orthorhombic B$_{2}$Te$_{3}$ (Imm2, #44) by ML-r²SCAN+rVV10 => shear elastic modulus 39 GPa
cubic Mg$_{4}$Pt$_{7}$Bi$_{6}$ (Im$\bar{3}$m, #229) by ML-r²SCAN+rVV10 => shear elastic modulus 25 GPa